compound	symmetry	system	theory	result
CH3Cl3Se	P21/c	-	ML-r2SCAN+rVV10	hole mass 4.1 m_e
(Ge4H6O4)(GeH4Sn2S)2	R3m	-	ML-r2SCAN+rVV10	hole mass 0.90 m_e
Ca4Cu2O7	P21/c	-	ML-r2SCAN+U	hole mass 3.4 m_e
TcNb2O7	P21	-	ML-DFT (r2SCAN)	hole mass 6.0 m_e
SrFe(InO4)2	C2	-	ML-r2SCAN+U	hole mass 4.5 m_e
VS2F	Pnna	-	ML-DFT (r2SCAN)	hole mass 1.55 m_e
NaCu(TeO4)2	C2/m	-	ML-DFT (r2SCAN)	hole mass 2.88 m_e
CuAlF6	Fm-3m	-	ML-r2SCAN+U	hole mass 3.8 m_e
SrAl6SnS11	P-4m2	-	ML-r2SCAN+rVV10, without spin-orbit coupling, averaged at 300 K	mean hole mass 2.38 mₑ
Sm8H8N2O2S4Zn	P-1	-	ML-r2SCAN+rVV10	hole mass 1.48 m_e
SrCrSb	P4/nmm	-	ML-r2SCAN+rVV10	hole mass 0.68 m_e
Bi2ScGaO6	P21/c	-	ML-r2SCAN+rVV10	hole mass 1.64 m_e
Rh2Ge3Se3	R-3	-	ML-DFT (r2SCAN)	hole mass 0.180 m_e
Ca2ZrS4	Cm	-	ML-r2SCAN+rVV10	hole mass 0.89 m_e
CaAgInS3	P21/m	-	ML-DFT (r2SCAN)	hole mass 1.09 m_e
CrTiBr6	P4bm	-	ML-r2SCAN+U+rVV10	hole mass 4.3 m_e
CaGeBr4	C2/m	-	ML-r2SCAN+rVV10	hole mass 1.21 m_e
C2H6OSbCl	P21/m	-	ML-r2SCAN+rVV10	hole mass 2.16 m_e
BeTiF6	R-3	-	ML-DFT (r2SCAN)	hole mass 8.4 m_e
C10H15N9Ge	P-1	-	ML-r2SCAN+rVV10	hole mass 10.2 m_e
Zr3Se3N2	Cmc21	-	ML-DFT (r2SCAN)	hole mass 0.65 m_e
AlSiTe	R-3m	carriers: holes	ML-HSE06 with spin-orbit coupling where it matters, averaged at 300 K, over all directions	mean hole mass in HSE06 0.36 mₑ
Sr3YbInO6	R-3c	-	ML-DFT (r2SCAN)	hole mass 7.7 m_e
RbBr·H2O	Pmma	-	ML-r2SCAN+rVV10	hole mass 3.09 m_e